Surrogate-model predictions for materials that may not exist (not simulated directly)

Task: estimate the ML-HSE06 result for Mn2InAgSeS3 [P21].
Answer: electronic polarisability 26.0 Å³ per formula unit

Q: What does ML-HSE06 give for CaVB2O6 [P-1, triclinic]?
A: The electronic polarisability is 11.4 Å³ per formula unit.

Q: What does ML-r2SCAN give for SrBPO5 [P3221, trigonal]?
A: The electronic polarisability is 8.0 Å³ per formula unit.

Q: What does ML-HSE06 give for Sc3Zn6Co2Bi3Se17 [P-1]?
A: The electronic polarisability is 85 Å³ per formula unit.

Q: What does ML-r²SCAN+U and HSE06 give for Co3Mn2Rb4Si2O12 [Cm, monoclinic]?
A: The electronic polarisability is 34.1 Å³ per formula unit.

Task: estimate the ML-HSE06 result for ZnF2 [P42/mnm, tetragonal].
Answer: electronic polarisability 2.58 Å³ per formula unit

Q: What does ML-HSE06 give for Sn3FeV12O35 [Cm, monoclinic]?
A: The electronic polarisability is 61.5 Å³ per formula unit.

Task: estimate the ML-r2SCAN result for HgP2 [P43212, tetragonal].
Answer: electronic polarisability 12.7 Å³ per formula unit

Task: estimate the ML-HSE06 result for Co4GeO8 [P42/mcm].
Answer: electronic polarisability 17.3 Å³ per formula unit

Q: What does ML-r²SCAN+U and HSE06 give for MnK2F6 [P42/mnm, tetragonal]?
A: The electronic polarisability is 9.1 Å³ per formula unit.

Task: estimate the ML-HSE06 result for Ca2SiTe2Se2 [P21/m, monoclinic].
Answer: electronic polarisability 30.7 Å³ per formula unit

Q: What does ML-r2SCAN give for Mo4Sc2O15 [P21/c, monoclinic]?
A: The electronic polarisability is 36.1 Å³ per formula unit.

Q: What does ML-r2SCAN give for Ti3Sc4O12 [P-1, triclinic]?
A: The electronic polarisability is 28.7 Å³ per formula unit.

Q: What does ML-r2SCAN give for Sr3ZrO5 [C2/m]?
A: The electronic polarisability is 16.5 Å³ per formula unit.

Q: What does ML-r2SCAN give for BiAgCl4 [P4/mmm, tetragonal]?
A: The electronic polarisability is 19.8 Å³ per formula unit.

Q: What does ML-HSE06 give for AlTlSe2 [P42/m, tetragonal]?
A: The electronic polarisability is 17.7 Å³ per formula unit.